Compound, Symmetry, Case, Theory, Remark, Result
Ba2Ti2Si2Sb5Rh4Se, C2/m, -, ML-r²SCAN, -, bulk modulus K 81 GPa
CoAlGeO5, P21, -, ML-r²SCAN, -, m_h* 5.4 m_0
Mn5Te6H10S4(1 0 -1), "C2/m, no. 12", -, ML-r2SCAN+rVV10, -, E_surf 0.27 J m-2
W3MoS12, P-1, (001) surface, ML-r2SCAN+U+rVV10, -, ionization potential (IP) 5.39 eV
YCu2/4H-SiC(0001) stack, -, -, ML-r²SCAN, -, interfacial energy 1.21 J m-2
AuRhSe2, "R-3m, no. 166", -, ML-r²SCAN, -, ΔE_f -0.37 eV atom⁻¹
a-In31.9Mg10.1O58, -, -, ML-r2SCAN+rVV10, a learned potential made the glass, mass per unit volume 6.22 g cm⁻³
Ca2MgH6(0001), "P-3m1, no. 164", from the bulk band edges, ML-HSE06, -, ionization potential (IP) 4.46 eV